Approximate values from a learned model

Compound  Symmetry  Case  Functional  Remark  Result
interface of β-Ga$_2$O$_3$ with β-Al$_{1.5}$Ga$_{0.5}$O$_3$, strained to β-Al$_{0.75}$Ga$_{1.25}$O$_3$ ($\bar{2}$01)  -  -  an ML model of a dielectric-dependent hybrid + SOC  this method failed a lab check  hole barrier from the first layer into the second 0.41 eV
melt-quenched amorphous Hf-Ti-Si-Ta-O (cation ratio Hf:Ti:Si:Ta = 78:9:9:4)  -  -  ML-r2SCAN+rVV10  a learned potential made the glass  density 8.31 g/cm³
Rb$_2$Li$_9$U$_2$PaSi$_3$Se$_{18}$  Cc  -  ML-r²SCAN  -  bulk modulus 25.7 GPa
B4Ir3  R-3c  -  ML-r2SCAN+rVV10, quasi-harmonic to first order  -  mean linear thermal expansion at 300 K by r2SCAN 4.8 10⁻⁶/K
PtSnSe  Pca2$_1$  point defect F$_{\mathrm{Se}}$, at the chemical potential limit most favorable to the defect  ML-r2SCAN with HSE06 band edges  further charges may be stable  formation energy with Fermi level in mid gap 1.06 eV
Y$_{10}$Hf$_{10}$N$_{17}$  Fm$\bar{3}$m  -  ML-r²SCAN  -  predicted band gap 0.00 eV
P3$_2$21 CaIr$_2$P$_2$(0001) on I4mm Pb$_2$ZrTiO$_6$(110) [perovskite (100)], coincidence cell 2  -  -  ML-r2SCAN+rVV10 with HSE06 band edges  -  valence offset (film less substrate) 2.64 eV
Na$_2$NbP$_2$  P4/mbm  (201)-oriented surface  ML-r²SCAN  -  surface energy 0.49 J/m²
Ba2Mg3ZrSnPd  P31m  -  ML-r2SCAN+rVV10  -  shear modulus 18.6 GPa
Hf$_2$Mg$_2$Ag$_2$Bi$_4$SeO$_{16}$  R3  -  ML-r²SCAN  -  electronic permittivity 5.30
TiOBrF  Cmcm  -  ML-r2SCAN+rVV10  -  predicted band gap 1.49 eV
CaNiNb$_2$O$_7$  P$\bar{1}$  -  ML-r2SCAN+U and HSE06  -  electronic permittivity 4.48
Re3CO  P-3m1  -  ML-r2SCAN, quasi-harmonic to first order  -  mean linear thermal expansion at 300 K by r2SCAN 5.2 10⁻⁶/K
Ba$_4$Sn$_3$O$_{10}$  I4/mmm  point defect Cl$_{\mathrm{O}}$, at the chemical potential limit most favorable to the defect  ML-r2SCAN with HSE06 band edges  further charges may be stable  formation energy with Fermi level in mid gap 0.80 eV
SiO$_2$ covered by CuSi  -  -  ML-r²SCAN  a learned potential made the glass  unrelaxed work of separation 0.44 J/m²
YbRhIn$_5$  P4/mmm  -  ML-r²SCAN  -  plasma frequency 4.44 eV
Pr$_9$Al$_2$As$_8$  R$\bar{3}$m  -  ML-r2SCAN+rVV10  -  shear modulus 45.5 GPa
MgZn7Te8  F-43m  Mg and Zn on each other's sites, charge: 0  ML-r²SCAN  -  energy to exchange two nearby atoms -0.09 eV
1L SnSe on a NiSi$_2$(111) electrode  -  -  ML-r2SCAN+rVV10  -  unrelaxed work of separation 0.98 J/m²
melt-quenched amorphous silicon aluminum lithium oxide (Si$_{0.52}$Al$_{0.38}$Li$_{0.1}$O$_{1.66}$)  -  -  ML-r2SCAN+rVV10  a learned potential made the glass  density 2.47 g/cm³
Ti$_6$MnGe  F4$_1$32  -  ML-r²SCAN  -  predicted band gap 0.00 eV
AgMnFeO$_4$  P2/c  Ag and Mn on each other's sites, charge: 0  ML-r²SCAN  -  energy to exchange two nearby atoms 2.81 eV
Mn$_3$FeCo$_4$Sb$_2$  R$\bar{3}$m  (0001)-oriented surface  ML-r²SCAN  -  adsorption energy of H by r2SCAN -0.55 eV
melt-quenched amorphous Se-S (8 at.% S, balance Se)  -  -  ML-r2SCAN+rVV10  a learned potential made the glass  formation energy 0.10 eV/atom
interface of In$_{0.25}$Al$_{0.4375}$Ga$_{0.3125}$N with In$_{0.375}$Al$_{0.5625}$Ga$_{0.0625}$N, strained to Al$_{0.25}$Ga$_{0.75}$N (0001)  -  -  ML-HSE06 + SOC  this method failed a lab check  electron barrier from the first layer into the second -0.24 eV
In$_3$VO$_6$  Ia$\bar{3}$  -  ML-r²SCAN  -  mean lattice thermal conductivity with one isotope of each element at 300 K by the Boltzmann equation in r2SCAN 9.4 W/(m K)
P6/mmm SrAg$_5$(11$\bar{2}$1) deposited on F$\bar{4}$3m BN(100)  -  -  ML-r2SCAN+rVV10 with HSE06 band edges  this method failed a lab check  electron barrier 2.94 eV
interface of Mg$_{0.25}$Zn$_{0.75}$O with Al$_{0.125}$Ga$_{0.875}$N, strained to ZnO (0001)  -  -  ML-HSE06 + SOC  this method failed a lab check  hole barrier from the first layer into the second -0.11 eV
melt-quenched amorphous indium zirconium tin oxide (In$_{0.36}$Zr$_{0.34}$Sn$_{0.3}$O$_{1.82}$)  -  -  ML-r2SCAN+rVV10  a learned potential made the glass  density 6.26 g/cm³
Fm-3m PbSe(111) on Immm RbO(011)  -  -  ML-r2SCAN+rVV10  this method failed a lab check  work of separation 0.57 J/m²
melt-quenched amorphous SiC$_{1.174}$ (2.487 g/cm3)  -  -  ML-r²SCAN  a learned potential made the glass  static dielectric constant 11.9
Cs$_3$Ba$_2$F$_7$  I4/mmm  -  ML-r2SCAN+rVV10  -  predicted band gap 6.11 eV